Properties predicted by machine learning for real and hypothetical materials (not simulated directly):

BaHfPb2O7 (C2) by ML-r²SCAN -> effective mass of a hole (m*_h) 2.74 m_e